A fitted model's guesses for real and hypothetical materials:

We ran ML-hybrid DFT (HSE06) on As4BeGa2Si in I-4, No. 82 and found that its estimated band gap is 1.68 eV.